1. a-ZrO2–Al3Mo interface, with 4.5 O/nm² at the interface: ML-r²SCAN (remark: a learned potential made the glass; this method failed a lab check) Φ_m,eff 3.69 eV
2. a-Al2O3–Hf3Zr interface: ML-r²SCAN (remark: a learned potential made the glass; this method failed a lab check) Φ_m,eff 3.67 eV
3. a-ZrO2–crystalline Al interface, with 4.5 O/nm² at the interface: ML-r²SCAN (remark: a learned potential made the glass; this method failed a lab check) Φ_m,eff 3.53 eV
4. a-SiO2–crystalline W3MoC4 interface: ML-r²SCAN (remark: a learned potential made the glass; this method failed a lab check) Φ_m,eff 4.28 eV
5. Nb3Be on amorphous HfO2: ML-r²SCAN (remark: a learned potential made the glass; this method failed a lab check) Φ_m,eff 3.75 eV
6. MoNb on amorphous HfSiO4 with 4.5 O/nm² between them: ML-r²SCAN (remark: a learned potential made the glass; this method failed a lab check) Φ_m,eff 4.41 eV
7. a-ZrO2–W interface: ML-r²SCAN (remark: a learned potential made the glass; this method failed a lab check) Φ_m,eff 4.04 eV
8. a-HfO2–crystalline PtW interface: ML-r²SCAN (remark: a learned potential made the glass; this method failed a lab check) Φ_m,eff 4.50 eV